Crystal, Space group, System, Method, Remark, Result
Be2BiSbO6, Fm-3m, -, ML-r2SCAN, -, effective mass of electrons 0.68 mₑ
BaIn4Se7, Pc, temperature: 300, ML-r2SCAN, -, direction-averaged phonon thermal conductivity of the isotopically pure crystal at 300 K from the Boltzmann transport equation with r2SCAN 0.315 W/m-K
Ti3B16O6N16, P-3, (0001) surface, ML-r2SCAN, -, surface energy per unit area 0.03 J/m²
cubic Bi9Eu14Ba7, Fm-3m, -, ML-HSE06, -, estimated Eg 0.13 eV
silicon tantalum magnesium oxide glass (Si0.51Ta0.42Mg0.07O2.14), -, -, ML-HSE06, a learned potential made the glass, estimated band gap including tail states 4.97 eV
hexagonal CdS (11-20) deposited on PtSi (011), -, -, ML-r2SCAN+rVV10, this method failed a lab check, W_sep 1.09 J/m²
orthorhombic RhSr4, Cmce, (001) surface plane, ML-r2SCAN+rVV10, -, surface energy per unit area 0.43 J/m²
orthorhombic RhSc2B6, Pbam, "neutral Sc vacancy, scandium chemical potential at its upper limit", ML-r2SCAN, -, energy of formation 4.46 eV
Cs8Rb4MnCd3O16, P-1, -, ML-r2SCAN+U, -, hole eff. mass 12.5 mₑ
Ta2Ni3S8, Pbam, W on Ta's site, ML-HSE06, further charges may be stable, (+/0) charge transition level above the VBM 0.89 eV
ScNi/GaN (000-1), -, -, ML-r2SCAN, -, interfacial energy σ -0.18 J/m²
triclinic SnCuRb2Cl7, P1, -, ML-r2SCAN+rVV10, -, G 7.9 GPa